Neural-network predictions for materials that may not exist (not simulated directly):

ML-r²SCAN run on intermetallic NbNi6Pt2 in P4/nmm finished: abs. cross section per particle volume (small sphere in water, 700–1350 nm) = 3.04 μm²/μm³
ML-r²SCAN run on intermetallic La3InGa3 in P-4m2 finished: abs. cross section per particle volume (small sphere in water, 700–1350 nm) = 4.83 μm²/μm³
ML-r²SCAN run on intermetallic ScZn2Ga3 in Cmmm finished: abs. cross section per particle volume (small sphere in water, 700–1350 nm) = 3.44 μm²/μm³
ML-r²SCAN run on intermetallic Hf3In3Pd in Fd-3m finished: abs. cross section per particle volume (small sphere in water, 700–1350 nm) = 5.00 μm²/μm³
ML-r²SCAN run on Ni3In2MnZr2Mg in R3m finished: abs. cross section per particle volume (small sphere in water, 700–1350 nm) = 5.31 μm²/μm³
ML-r²SCAN run on Au5Ge7 in C2/m finished: abs. cross section per particle volume (small sphere in water, 700–1350 nm) = 2.59 μm²/μm³
ML-r²SCAN run on Nb6SnSb2 in P-62m finished: abs. cross section per particle volume (small sphere in water, 700–1350 nm) = 4.21 μm²/μm³
ML-r²SCAN run on sodium platinum silicide (NaPt4Si3) in P4/mmm finished: abs. cross section per particle volume (small sphere in water, 700–1350 nm) = 5.74 μm²/μm³
ML-r²SCAN run on Ba3Sr2In6Sb9Rh20 in I4/mmm finished: abs. cross section per particle volume (small sphere in water, 700–1350 nm) = 5.56 μm²/μm³
ML-r²SCAN run on Ag2ZnRh8 in C2/m finished: abs. cross section per particle volume (small sphere in water, 700–1350 nm) = 2.02 μm²/μm³
ML-r²SCAN run on DyHg in Pm-3m finished: abs. cross section per particle volume (small sphere in water, 700–1350 nm) = 7.11 μm²/μm³
ML-r²SCAN run on calcium phosphide (CaP5) in P21/m finished: abs. cross section per particle volume (small sphere in water, 700–1350 nm) = 3.37 μm²/μm³
ML-r²SCAN run on Sr2MgPt4Ge3 in P-4m2 finished: abs. cross section per particle volume (small sphere in water, 700–1350 nm) = 6.59 μm²/μm³
ML-r²SCAN run on LaCrSi in I4/mmm finished: abs. cross section per particle volume (small sphere in water, 700–1350 nm) = 4.56 μm²/μm³
ML-r²SCAN run on actinium zinc silicide (Ac2Zn3Si6) in Cmcm finished: abs. cross section per particle volume (small sphere in water, 700–1350 nm) = 3.66 μm²/μm³
ML-r²SCAN run on Hf5Sb4 in I4/m finished: abs. cross section per particle volume (small sphere in water, 700–1350 nm) = 6.30 μm²/μm³